Values estimated by a neural network for real and hypothetical materials

compound, space group, case, method, work function [eV]
Y3SiC, Cmcm, (011) surface, ML-DFT (PBEsol), 3.08
SrPd3Zn9 (4 0 -1), "C2/m, no. 12", -, ML-r2SCAN meta-GGA, 3.68
Ti3Sn9Mo4C16, P3m1, (0001) surface, ML-r2SCAN meta-GGA, 4.48
YAgInSn, Pmmm, (112) surface, ML-r2SCAN meta-GGA, 3.88
Ru4Ir3 (11-20), "P63/m, no. 176", -, ML-r2SCAN meta-GGA, 4.78
La12Co5In (1 0 1), "Immm, no. 71", -, ML-r2SCAN+rVV10, 2.97
TiRuS3 (11-20), "P6322, no. 182", -, ML-r2SCAN+rVV10, 5.26
Mn4RuGe (1 5 1), "Cmmm, no. 65", -, ML-r2SCAN meta-GGA, 4.34
Y5GeSb3, P63/mcm, (11-22) surface, ML-r2SCAN meta-GGA, 3.43
Mg6ZnGa6Cu (1 1 1), "P4/mmm, no. 123", -, ML-r2SCAN meta-GGA, 3.87
PtTl2, P63/mmc, (11-28) surface, ML-DFT (PBEsol), 3.86
Tb2Au2In (1 1 0), "P4/mbm, no. 127", -, ML-r2SCAN meta-GGA, 4.00
ErTi2Si2 (1 0 1), "I4/mmm, no. 139", -, ML-r2SCAN meta-GGA, 3.42
DyRhGe2 (20-25), "R-3m, no. 166", -, ML-r2SCAN meta-GGA, 3.93
Y5Ge4, Pnma, (100) surface, ML-r2SCAN meta-GGA, 3.20
Ta5W2N5 (1 1 0), "I4/mmm, no. 139", -, ML-r2SCAN meta-GGA, 3.79